Learned estimates of DFT results for known or invented materials (not first-principles results)

## La3NbAg3O8 (C2)
ML-r2SCAN meta-GGA results
remark: without LO-TO splitting
highest optical phonon frequency at Γ: 659 cm-1